Rough figures, taken from calculations and perturbed at random

compound	space group	system	functional	remark	result
wurtzite GaN	P63mc	As on N's site next to a vacancy of Ga	approximate HSE06	As_N–v_Ga can rearrange into a lower defect	binding energy of the complex for As_N⁰ + Va_Ga⁻ → (As_N–Va_Ga)⁻ (energy cost of separating the pair) 3.34 eV
elemental silicon (Si)	-	F_i–Ge_Si complex	approximate HSE06	-	binding energy of the complex for Ge_Si⁰ + F_i⁺ → (Ge_Si–F_i)⁺ (energy cost of separating the pair) -0.19 eV
α-tin(II) oxide	-	Va_O–Va_O complex	approximate HSE06	-	binding energy of the complex for neutral defects (energy cost of separating the pair) 0.44 eV
rutile GeO2	P42/mnm	Sb on Ge's site next to a vacancy of Ge	approximate HSE06	v_Ge(-4) may not be converged; v_Ge can rearrange into a lower defect	binding energy of the complex for Sb_Ge⁺ + Va_Ge⁴⁻ → (Sb_Ge–Va_Ge)³⁻ (energy cost of separating the pair) 1.89 eV
alpha-aluminum(III) oxide	R-3c	Cl_O–C_O complex	approximate HSE06	C_O–Cl_O(+5) may not be converged; the host may rearrange around C_O–Cl_O(+5); C_O(+4) may not be converged	binding energy of the complex for C_O⁴⁺ + Cl_O⁺ → (C_O–Cl_O)⁵⁺ (energy cost of separating the pair) -0.61 eV
monoclinic hafnium(IV) oxide	P2_1/c	Sn_Hf–Ca_Hf complex	approximate HSE06	the host may rearrange around Ca_Hf–Sn_Hf(0); the host may rearrange around Ca_Hf(0)	binding energy of the complex for Ca_Hf⁰ + Sn_Hf⁰ → (Ca_Hf–Sn_Hf)⁰ (energy cost of separating the pair) 0.95 eV
beta-Ga2O3	C2/m	Al on Ga's site next to Li on Ga's site	approximate HSE06	-	binding energy of the complex for Al_Ga⁰ + Li_Ga²⁻ → (Al_Ga–Li_Ga)²⁻ (energy cost of separating the pair) 0.16 eV
wurtzite beryllium monoxide	P6_3mc	H_i–H_i complex	approximate HSE06	-	binding energy of the complex for H_i⁻ + H_i⁻ → (H_i–H_i)²⁻ (energy cost of separating the pair) -0.3 eV